Estimates, from a fitted model

Columns: ML-estimated atomic volume [Å³]; ML-estimated shear modulus [GPa]; ML-estimated characteristic Debye temperature [K]; ML-estimated T_m [kelvin]
La3Ti2Br2: 27.6 20 189 1300
Pb<sub>17</sub>La<sub>2</sub>: 30.0 13 114 750
Mo<sub>2</sub>Rb<sub>3</sub>: 47.0 3.7 99.6 670
RbInI<sub>3.3</sub>Br<sub>0.7</sub>: 44.3 4.9 101 610
V5Tl4CuBrO15: 16.28 19 250 990
AlK<sub>2</sub>Br<sub>3</sub>SO<sub>4</sub>: 23.5 9 198 730
I-42m Pd<sub>16</sub>La<sub>7</sub>: 19.88 33 220 1500
Re24Cu5: 14.29 170 398 2600
N3NiH4: 7.82 23 444 590
WTm<sub>2</sub>O<sub>6</sub>: 12.20 77 408 2300
Ti<sub>3</sub>Rb<sub>2</sub>SiGe<sub>3</sub>O<sub>15</sub>: 13.62 53 483 1500
B<sub>9</sub>Mn<sub>3</sub>N<sub>4</sub>PtTa<sub>9</sub>: 10.58 170 482 2500
Gd<sub>0.96</sub>Ta<sub>0.04</sub>Pb<sub>3</sub>: 28.0 16 132 1200
Al<sub>24</sub>Mn<sub>18</sub>Hf<sub>3</sub>Y<sub>2</sub>: 15.11 80 484 1600
C2/m GeH<sub>2</sub>S<sub>3</sub>: 20.2 7.9 220 500
Gd2PdGa2: 21.4 36 243 1400
Ni<sub>0.95</sub>Mg<sub>0.05</sub>TiF<sub>6</sub>: 12.72 32 405 1000
BFeAsO: 12.09 58 410 1400
CrH6C2Se2: 12.76 7.5 224 520
NaKO<sub>4</sub>N<sub>4</sub>H<sub>4</sub>: 11.38 10 310 480
CdGa4Se7: 25.1 21 227 1300
RbMgH3N2: 13.00 18 347 700
CrTeS<sub>4</sub>: 21.1 22 254 900
Rb0.97Cs0.03H3C4O4Cl4: 16.64 4.7 182 330
P-1 NbSe<sub>2</sub>Br<sub>6</sub>: 31.4 6.7 127 520
P-1 Mo<sub>3</sub>Cu<sub>2</sub>S<sub>4</sub>: 16.19 54 322 1400
TaCa<sub>2</sub>PO<sub>6</sub>: 12.80 51 433 1800
Sm<sub>5</sub>P<sub>3</sub>H: 22.1 46 275 1900
CsH<sub>6</sub>C<sub>6</sub>O<sub>4</sub>Cl: 12.36 6.8 244 500
Ca<sub>2</sub>BCoO<sub>5</sub>: 11.46 49 477 1600
BiK<sub>2</sub>F<sub>6</sub>: 16.42 13 226 840
B2SiO4(CN2): 13.49 28 498 950